Estimated by a model fitted to DFT

β-Ga2O3, Si on Ga's site next to Si on Ga's site | ML-predicted HSE06 | binding energy for all-neutral constituents: -0.3 eV
zinc-blende ZnTe, W atom at an interstitial site in the +4 charge state | surrogate r2SCAN | migration barrier: 1.5 eV
C (Fd-3m), N on the C sublattice directly beside interstitial Fe | ML-HSE06 | binding energy (positive if they attract) (N_C(+1) + Fe_i(+1) → N_C–Fe_i(+2)): -0.47 eV
hexagonal La2O3, Re in interstitial configuration with charge +2 | ML-predicted HSE06 | migration barrier: 1.56 eV
zinc-blende AlAs, P_Al-Sc_Al pair | ML-HSE06 (remark: shallow levels aren't counted) | +1/0 level, VBM-referenced: 1.18 eV
2H-MoS2 (P63/mmc), single F atom replacing S paired with Zn on the Mo sublattice at nearest-neighbour distance | ML-HSE06 | binding energy (attraction positive) for F_S(+1) + Zn_Mo(-1) → F_S–Zn_Mo(0): 1.47 eV
wurtzite ZnO (P63mc), La_Zn-V_Zn complex | estimated HSE06 (remark: shallow levels aren't counted) | ε(0/-1) referenced to the valence band edge: 0.78 eV
GaN, Sr_Ga–V_Ga pair with charge -4, wurtzite | ML-r2SCAN | migration barrier: 2.61 eV
alpha-Ge, Sb_Ge substitutional defect as a nearest neighbour of a single O atom replacing Ge | ML-estimated HSE06 | energy lowering upon pairing, O_Ge(-2) + Sb_Ge(+1) → O_Ge–Sb_Ge(-1): 1.35 eV
wurtzite AlN, Mn in place of one Al atom beside substitutional Li on the Al sublattice | ML-predicted HSE06 (remark: shallow levels aren't counted) | position of the -2/-3 level above the VBM: 3.7 eV
alpha-Al2O3, vacancy of O next to interstitial Ni | estimated HSE06 | binding energy (attraction positive) for v_O(+2) + Ni_i(+3) → v_O–Ni_i(+5): -2.03 eV
α-BeO, I on O's site next to Lu on Be's site | ML-estimated HSE06 | binding energy (positive if they attract) (I_O(+1) + Lu_Be(+1) → I_O–Lu_Be(+2)): -0.17 eV
SiC (P63mc), vacancy-mediated oxygen diffusion, 4H, on C's site, paired with a vacancy of C, charge -2 | surrogate r2SCAN | kinetic barrier to long-range diffusion: 3.89 eV
Hf0.5Zr0.5O2 in hafnia's polar orthorhombic form, with Hf and Zr in alternate (001) planes, nearest-neighbor pair of Zn at a Hf site and Sb replacing a Zr atom | estimated HSE06 (remark: shallow levels aren't counted) | depth of the -3/-4 level below the CBM: 0.01 eV
polar orthorhombic HfO2, Mo substituting for Hf next to a Sc_Hf substitution | ML-predicted HSE06 | binding energy (positive if they attract) (Mo_Hf(-4) + Sc_Hf(-1) → Mo_Hf–Sc_Hf(-5)): -0.44 eV
rock-salt MgO, first-neighbour pair formed by an extra Li atom between lattice sites and one Co atom in an interstitial position | surrogate HSE06 | binding energy (positive if they attract) (between neutral defects): 1.24 eV
TiO2, diffusing Au interstitials in charge state -1, anatase | surrogate r2SCAN | diffusion barrier: 1.06 eV
silicon, Co interstitial paired with a Na atom at an interstitial site | ML-predicted HSE06 | pair binding energy (Co_i(0) + Na_i(+1) + e⁻ → Co_i–Na_i(0)): 0.23 eV
C-type Y2O3, Zn substituting for Y and a single N atom replacing O on neighbouring sites | ML-predicted HSE06 (remark: shallow levels aren't counted) | energy of the -1/-2 transition below the conduction band bottom: 2.62 eV
zinc-blende GaAs, nearest-neighbour pair of substitutional Zr on the Ga site and one P atom in place of a host As atom | ML-estimated HSE06 | neutral-state association energy: 0.05 eV
SiO2, interstitial H atom in charge state -1, α-quartz | surrogate r2SCAN | hopping barrier for long-range diffusion: 0.85 eV
CoSi2 (Fm-3m), Ta on Si moving with a neighbouring V_Si, fluorite-type | ML-r2SCAN | migration barrier: 2.23 eV
zinc-blende InP (F-43m), F replacing a P atom next to a Ge atom occupying an In site | surrogate HSE06 (remark: shallow levels aren't counted) | E(+1/0) − E_VBM: 1.29 eV
zinc-blende ZnSe, complex of C at a site normally held by Se and the Fe_i defect at nearest-neighbour separation | estimated HSE06 (remark: shallow levels aren't counted) | ε(+2/+1) referenced to the valence band edge: 0.07 eV